The (101) surface of BaZrScZn14Au5 (P4/mmm) was studied in ML-r2SCAN meta-GGA, where its specific surface energy equals 1.01 J m-2.

BaZnAsPO7 (P-1) (at 300 K) was studied in ML-r2SCAN meta-GGA, where its lattice thermal conductivity κl in the absence of isotopic disorder equals 1.50 W/mK.

a GaTi/HfSiO4 gate stack was studied in ML-r2SCAN meta-GGA (remark: a learned potential made the glass; this method failed a lab check), where its effective work function of the metal on the dielectric equals 4.17 eV.

Within an ML model of a learned potential, non-crystalline 36.1La2O3–34TiO2–29.9SiO2 (mol%) is found to have a density (d) of 5.09 g cm⁻³.

the β-Al1.25Ga0.75O3/β-Al1.5Ga0.5O3 heterojunction (substrate: β-Al0.75Ga1.25O3(010)) was studied in an ML model of a dielectric-dependent hybrid + SOC (remark: this method failed a lab check), where its conduction band step from β-Al1.25Ga0.75O3 to β-Al1.5Ga0.5O3 equals 0.19 eV.

Cd10Se3S2O5 (Cmc2_1) was studied in ML-r2SCAN meta-GGA (remark: without LO-TO splitting), where its highest-frequency Γ mode without LO–TO splitting equals 486 cm-1.

The Al_Mg defect in MgZnO2 (P3m1) (in the growth that favours it most) was studied in ML-r²SCAN with HSE06 band edges (remark: further charges may be stable), where its E_form (EF at midgap) equals -0.97 eV.

Within ML-HSE06 + SOC, the Si0.125Ge0.875/MgS heterojunction (substrate: Ge(110)) (remark: this method failed a lab check) is found to have a conduction band step from Si0.125Ge0.875 to MgS of 0.52 eV.

the (221) barium manganese tungstate surface (Fm-3m) (from the bulk band edges) was studied in ML-HSE06 hybrid DFT, where its valence band maximum below the vacuum level equals 4.76 eV.

amorphous Au57Zn25Sn18 oxide was studied in ML-r2SCAN meta-GGA (remark: a learned potential made the glass), where its static k value equals 14.7.

Within ML-r2SCAN meta-GGA, the YPb3/ZnO (0001) interface is found to have an energy per unit interface area of -2.17 J m-2.

Within ML-r2SCAN meta-GGA, Sc3Fe on amorphous HfO2 (remark: a learned potential made the glass; this method failed a lab check) is found to have an effective work function of the metal on the dielectric of 3.31 eV.